Surrogate-model predictions

Q: What does surrogate r2SCAN+rVV10 give for P4mm BaTiO3(210) deposited on R3m GeTe(11-20)?
A: The work of separation (WoS) is 0.79 J/m².